{"compound": "AuVS2", "space_group": "#194", "method": "ML-r2SCAN+U and HSE06", "εs": 12.5}
{"compound": "Ga16As15N", "space_group": "#217", "method": "ML-r2SCANh", "εs": 13.6}
{"compound": "Mn2FeSbO6", "space_group": "#14", "method": "ML-r2SCAN+U and HSE06", "εs": 25.8}
{"compound": "CeFe2O4Cl", "space_group": "#2", "method": "ML-r2SCAN+U and HSE06", "εs": 18.6}